Estimates for ideal, clean interfaces

Crystal  Theory  Remark  W_sep [J/m²]
C2/m CuAl(10-1) on Pm-3m ScRh3(100)  ML-estimated r²SCAN+rVV10  -  4.8
P4/mbm Nb3B2(100) on Pm-3m YPd3(100)  ML-estimated r²SCAN+rVV10  -  4.2
Pna21 MgGeN2(010) on P4/nmm SnO(001)  ML-estimated r²SCAN+rVV10  -  0.6
Cu15Si4(100) on top of Ta2Se(001)  ML-estimated r²SCAN+rVV10  -  0.8
Ce(001) on HfC(001) (rock salt structure)  ML-estimated r²SCAN+rVV10  this method has passed no lab check, and failed one on pairs that react  2.6
Fm-3m Cu(110) on Pnma PtGe(001)  ML-estimated r²SCAN+rVV10  -  2.7
Tl(0001) on top of NiS(11-20)  ML-estimated r²SCAN+rVV10  -  1.1
LaZn5(0001) on top of InTaO4(010)  ML-estimated r²SCAN+rVV10  this method failed a lab check: work of separation  1.8
ScRh3(100) on top of Co2B(101)  ML-estimated r²SCAN+rVV10  -  4.5
Ba3SnO(100) on top of ZrSe2(0001)  ML-estimated r²SCAN+rVV10  this method failed a lab check: work of separation  1.5
P4/mmm NbRu(110) on Im-3m Ra(110)  ML-estimated r²SCAN+rVV10  -  1.8
VN(100) on top of ZrNi3(10-10)  ML-estimated r²SCAN+rVV10  -  2.7
Ti2O3(0001) on top of Hf3AlN(010)  ML-estimated r²SCAN+rVV10  -  3.1
Fd-3m YIr2(100) on P-3m1 Ta2C(0001)  ML-estimated r²SCAN+rVV10  -  5
ZrS2(0001) on top of cubic ZnS(111)B  ML-estimated r²SCAN+rVV10  -  0.3
P4/mmm MnPd(001) on I41md NbP(103)  ML-estimated r²SCAN+rVV10  -  3.4
CoSi(110) on top of Ca3BiN(110)  ML-estimated r²SCAN+rVV10  this method failed a lab check: work of separation  1.5
CuAu(001) on top of MoGe2(100)  ML-estimated r²SCAN+rVV10  -  3.2
hexagonal Co(0001) on top of Ti2AlN(0001)  ML-estimated r²SCAN+rVV10  -  5.2
TiSi(110) on top of SiO2(001) (I-42d)  ML-estimated r²SCAN+rVV10  this method failed a lab check: work of separation  2.1
MoP(10-10) on top of cubic ZnS(110)  ML-estimated r²SCAN+rVV10  this method failed a lab check: work of separation  0.7
WN(0001) on top of trigonal SiO2(01-11)  ML-estimated r²SCAN+rVV10  this method failed a lab check: work of separation  2.5
CuAu(101)–corundum-structured In2O3(11−20) interface  ML-estimated r²SCAN+rVV10  this method failed a lab check: a work of adhesion's change between two substrates  1.2
WC(11-20) on top of TiH2(112)  ML-estimated r²SCAN+rVV10  -  3.3